{"formula": "Y2HfN3", "sg": "R-3m", "xc": "ML-DFT-r2SCAN", "volume [Å³ per atom]": 13.4}